Estimated by a model fitted to DFT

Formula  Theory  Remark  Result
SiSe2(110)/monoclinic Al2O3(100) stack  ML-r2SCAN+rVV10  -  interface separation energy 0.23 J/m²
W-terminated WC(0001)–Ti(0001) interface  ML-r2SCAN+rVV10  this method has passed no lab check, and failed one on pairs that react  work of interfacial separation per unit area 5.27 J/m²
MoSi2(110)–Ag(111) interface  ML-r2SCAN+rVV10  this method has passed no lab check, and failed one on pairs that react  work of interfacial separation per unit area 2.23 J/m²
Ni2Si(100)/Ta2Se3(10-1) stack  ML-r2SCAN+rVV10  -  interface separation energy 1.51 J/m²
YGe3(010)/BeO(10-10) stack  ML-r2SCAN+rVV10  this method failed a lab check: work of separation  interface separation energy 1.07 J/m²
Pnma Ir2Si(001) on P4/mmm CuAu(110)  ML-r2SCAN+rVV10  -  interface separation energy 3.03 J/m²
TiRe(100)/Lu2Si2O7(110) stack  ML-r2SCAN+rVV10  this method failed a lab check: work of separation  interface separation energy 1.48 J/m²
Pm-3m MgAu(100) on P-6m2 ZrTe(11-20)  ML-r2SCAN+rVV10  -  interface separation energy 1.59 J/m²
MgAg(100)/PdSi(111) stack  ML-r2SCAN+rVV10  -  interface separation energy 2.39 J/m²
I41/amd Mo2N(001) on I4/mcm CuAl2(211)  ML-r2SCAN+rVV10  -  interface separation energy 2.81 J/m²
CdAs2(100)/Ge(111) stack  ML-r2SCAN+rVV10  -  interface separation energy 1.19 J/m²
I41md NbP(001) on R-3m Ti8C5(01-12)  ML-r2SCAN+rVV10  -  interface separation energy 3.39 J/m²
TiAl(110)/RuTe2(100) stack  ML-r2SCAN+rVV10  this method failed a lab check: work of separation  interface separation energy 1.97 J/m²
Pnnm OsSb2(010) on P63/mmc SrAgP(10-10)  ML-r2SCAN+rVV10  -  interface separation energy 0.77 J/m²
Im-3m W(110) on Fm-3m NbN(100)  ML-r2SCAN+rVV10  -  interface separation energy 3.72 J/m²
Fm-3m TiC(100) on R-3m RbNdS2(10-14)  ML-r2SCAN+rVV10  this method failed a lab check: work of separation  interface separation energy 0.69 J/m²
LaSn3(100)/WP2(010) stack  ML-r2SCAN+rVV10  -  interface separation energy 1.63 J/m²
DyH2(111)/PbF2(111) stack  ML-r2SCAN+rVV10  this method failed a lab check: work of separation  interface separation energy 1.42 J/m²
CuAlSe2(110)/NaTmS2(0001) stack  ML-r2SCAN+rVV10  -  interface separation energy 0.29 J/m²
PdCu3(110)/TbMg(100) stack  ML-r2SCAN+rVV10  -  interface separation energy 3.37 J/m²
P63/mmc TaS2(0001) on Cmce Ga(100)  ML-r2SCAN+rVV10  -  interface separation energy 0.84 J/m²
Pt(100)/SiO2(001) [I-42d] stack  ML-r2SCAN+rVV10  this method failed a lab check: work of separation  interface separation energy 1.78 J/m²
TiTc(100)/MgTe2(100) stack  ML-r2SCAN+rVV10  this method failed a lab check: work of separation  interface separation energy 2.65 J/m²
Ir2Si(001)/TaB(001) stack  ML-r2SCAN+rVV10  -  interface separation energy 5.08 J/m²